Estimated by a model fitted to DFT

We ran ML-r2SCAN+rVV10 on hexagonal Mg (0001) grown on B2 YAg (100) and found that its work of separation per unit area is 1.8 J/m^2.
When Fm-3m ThN(111) on P63/mmc Mg(0001) is calculated with ML-r2SCAN+rVV10, the work of separation per unit area is 1.7 J/m^2.
We ran ML-r2SCAN+rVV10 on the Pb (001)–Sc2Si2O7 (110) (thortveitite type) interface (remark: this method failed a lab check: a work of adhesion's change between two substrates) and found that its interface separation energy is 0.3 J/m^2.
We ran ML-r2SCAN+rVV10 on P6/mmm YSi2(11-20) on Pnma PbBr2(001) (remark: this method failed a lab check: work of separation) and found that its work of separation per unit area is 0.5 J/m^2.
When Cmcm La3TaO7(110) on P-3m1 MgBr2(0001) is calculated with ML-r2SCAN+rVV10, the work of separation per unit area is 0.3 J/m^2.
We ran ML-r2SCAN+rVV10 on Pm-3m YbIn(100) on R-3m MoB2(10-11) and found that its work of separation per unit area is 3 J/m^2.
We ran ML-r2SCAN+rVV10 on CsCl-type YbIn (100) grown on orthorhombic Ge2ON2 (110) (remark: this method failed a lab check: work of separation) and found that its work of separation per unit area is 2.9 J/m^2.
When fcc Pt (110) grown on cubic Mo3Ga (100) is calculated with ML-r2SCAN+rVV10, the work of separation per unit area is 5.7 J/m^2.
We ran ML-r2SCAN+rVV10 on cubic NiAl (110) grown on orthorhombic Co2Si (101) and found that its work of separation per unit area is 4.2 J/m^2.
When P63/mmc Ti2AlN(0001) on Fd-3m Ti2C(111) is calculated with ML-r2SCAN+rVV10, the work of separation per unit area is 5.5 J/m^2.
We ran ML-r2SCAN+rVV10 on hexagonal Be (0001) grown on bcc Mo (111) and found that its work of separation per unit area is 4.2 J/m^2.
When zinc-blende BeTe (111)A grown on cubic Li2Te (111) is calculated with ML-r2SCAN+rVV10, the work of separation per unit area is 0.5 J/m^2.
When C2/m TaSb2(001) on P213 ZrOS(110) is calculated with ML-r2SCAN+rVV10 (remark: this method failed a lab check: work of separation), the work of separation per unit area is 1.7 J/m^2.
When cubic Ca (100) grown on cubic TiRu (110) is calculated with ML-r2SCAN+rVV10, the work of separation per unit area is 2.2 J/m^2.
When P6/mmm LaGa2(10-12) on I-42d ZnSnSb2(110) is calculated with ML-r2SCAN+rVV10 (remark: this method failed a lab check: work of separation), the work of separation per unit area is 1.7 J/m^2.
When the RuAl (110)–GeO2 (100) (rutile structure) interface is calculated with ML-r2SCAN+rVV10 (remark: this method failed a lab check: a work of adhesion's change between two substrates), the interface separation energy is 1.9 J/m^2.